formula, space group, system, functional, surface energy [J/m²]
Ca3NbC4, Cmmm, (201) surface, ML-DFT-r2SCAN, 0.70